Estimated by a model fitted to DFT

CaF2 (Fm-3m), Sb on Ca's site next to interstitial F
functional: ML-predicted HSE06
remark: shallow levels aren't counted
transition level above valence band (-2/-4): 9.08 eV

monoclinic HfO2, complex of Ca replacing Hf and Ca replacing Hf (Ca_Hf–Ca_Hf)
functional: ML-estimated HSE06
remark: shallow levels aren't counted
transition level above valence band (+1/0): 0.34 eV

wurtzite AlN (P63mc), O on N's site next to Zr on Al's site
functional: ML-HSE06
remark: shallow levels aren't counted
transition level above valence band (-1/-2): 5.32 eV

theta-Al2O3, complex of P replacing O and Mg replacing Al (P_O–Mg_Al)
functional: surrogate HSE06
remark: shallow levels aren't counted
transition level above valence band (+4/+3): 0.64 eV